This document contains no calculations or measurements, only machine-learned estimates of what each named method would give. Some random noise has been added.

Method: estimated hybrid DFT (HSE06); property: interstitial trapping energy; structure: α-germanium containing N at an interstitial site attached to a vacancy whose nearest neighbours include three Te (remark: all defects neutral); value: 1.09 eV.
Within estimated DFT (r2SCAN), the segregation energy per atom (most stable interface position minus a position inside the semiconductor) for an interstitial N atom at the junction of Hf₅Ge₃ (Mn5Si3 type) and Si(001) (remark: an idealized interface) comes to -2.1 eV.
For the segregation energy of the Cr_i defect at the buried interface of Zr₅Ge₃-covered Si(111) (remark: an idealized interface), estimated DFT (r2SCAN) yields about -2.8 eV.
This section concerns one B atom adsorbed on the sheet in the first coordination shell of a single Ru adatom in MoS₂ monolayer, whose complex binding energy (sum of the two neutral formation energies minus that of the neutral pair) in estimated hybrid DFT (HSE06) is 3.4 eV.
Estimated hybrid DFT (HSE06) binding energy (positive if they attract) (between neutral defects) for an As<sub>Te</sub>-Ag<sub>i</sub> pair in cubic CdTe: about 1.83 eV.
Here the interfacial work of separation (both surfaces relaxed, impurity retained by the one that binds it more strongly) for Rh(111) on LiTaO₃(101̄0) (lithium niobate type) with N at an areal density of 11.4 nm^-2 between them (remark: not checked against measurements) is given by estimated DFT (r2SCAN) as 0.1 J m-2.
Result for one S atom in place of a host Si atom at the interface of ZrGe on Si(001) (remark: an idealized interface), estimated DFT (r2SCAN) level, dopant segregation energy (positive if the dopant prefers the semiconductor interior to every interface site): -2.67 eV.
The predicted dopant segregation energy for the Mo₈P₅/Si(111) heterointerface hosting a substitutional Al atom (remark: an idealized interface), using estimated DFT (r2SCAN), is -1.27 eV.
If you need the binding energy (positive if they attract) (between neutral defects) for Ru on Si's site next to Ru on Si's site in zinc-blende SiGe (F-43m, an ordered alloy), estimated hybrid DFT (HSE06) gives 0.3 eV.
For a Zn interstitial defect neighboring a Ta dopant on a Zr site in ZrSiO₄ (I4₁/amd), we find the estimated hybrid DFT (HSE06) pairing energy (neutral pair from neutral constituents, > 0 is attractive) to be 0.37 eV.
We consider the S-Ta pair (S_O–Ta_i) in zircon-type hafnium orthosilicate, for which the estimated hybrid DFT (HSE06) E_b (> 0 is attractive) for neutral pair from neutral constituents is about 0.7 eV.
The estimated hybrid DFT (HSE06) number for the binding energy E_b (neutral pair from neutral constituents, > 0 is attractive) of a nearest-neighbor O_{i}–N_{F} pair in CaF2 (Fm-3m, No. 225) is 4.7 eV.
Our estimated hybrid DFT (HSE06) estimate of the complex binding energy (neutral pair from neutral constituents, positive = bound) for a pair made of an interstitial tungsten atom and an interstitial iron atom (Wᵢ–Feᵢ) in B3 aluminum arsenide is about 1.1 eV.
Our estimated r2SCAN+rVV10 estimate of the relaxed adhesion energy (work per area to split the interface, minimized over which surface keeps the impurity) for TiN(001) on MoB(112) (α-MoB type) with 1.0e15 atoms/cm² of N trapped beneath the film (remark: this method has passed no lab check, and failed one on pairs that react) is 1.8 J m-2.
Based on estimated hybrid DFT (HSE06), the total binding energy for a monovacancy with one In and three Zn substituted in its first shell in Si (remark: all defects neutral) is estimated at 6.33 eV.
Property: work of separation; system: the Fe(110)/Zr-terminated ZrB₂(0001) (aluminium diboride type) interface with Mn impurities at 9.6e14 cm⁻² (remark: this method has passed no lab check, and failed one on pairs that react); estimated r2SCAN+rVV10 value: about 4.6 J m-2.
